Estimates from a network trained on simulations:

Within ML-DFT-r2SCAN, TaNb₂C (P6₃/mmc, #194) is found to have an electron-phonon resistivity at 300 K of 23.6 μΩ·cm.